Surrogate-model predictions

At the ML-predicted HSE06 level, substitutional Mo on the Al sublattice next to a missing As atom in zinc-blende AlAs (remark: shallow levels aren't counted) shows a transition level above valence band (+1/0) of 0.8 eV.
According to ML-predicted HSE06, Ba replacing a Cu atom next to Mn at a Cu site in Cu2O in Pn-3m (remark: shallow levels aren't counted) has a ε(+2/+1) above the valence band maximum of 0.94 eV.
At the ML-HSE06 level, the Cu_Hf-Li_i complex in Hf0.5Zr0.5O2 in hafnia's polar orthorhombic form, with Hf and Zr in alternate (001) planes (remark: shallow levels aren't counted) shows a (+1/0) level measured from the valence band maximum of 0.68 eV.
According to surrogate HSE06, the nearest-neighbour configuration of S on the C sublattice and the Sb-on-C substitution in diamond (remark: shallow levels aren't counted) has an energy of the +3/+2 transition above the valence band top of 0.96 eV.